Task: estimate the ML-r2SCAN+D3 result for a-As9Ga9Sb19Se63 (remark: a learned potential made the glass).
Answer: predicted band gap excluding tail states 1.46 eV

Task: estimate the ML-HSE result for a-Ga33Ge16S34Se17 (remark: a learned potential made the glass).
Answer: predicted band gap excluding tail states 2.43 eV